Estimated by a model fitted to DFT

surrogate r2SCAN+rVV10 gives an I4/mmm titanium trialuminide (112)/I4/mmm Gd₂BiO₂(101) stack an ideal work of separation of 1.3 J m⁻². surrogate r2SCAN+rVV10 predicts that a Fm-3m copper(110)/C222₁ Y₃TaO₇(010) stack (remark: this method failed a lab check: work of separation) has an ideal work of separation of 1.14 J m⁻². surrogate r2SCAN+rVV10 gives Pm-3m VTc(100) on Pnma GeS(100) (remark: this method failed a lab check: work of separation) an ideal work of separation of 2.76 J m⁻². surrogate r2SCAN+rVV10 predicts that a P4/mmm titanium aluminide (110)/P-3m1 Ni₂In₃(01-11) stack has an ideal work of separation of 2.33 J m⁻².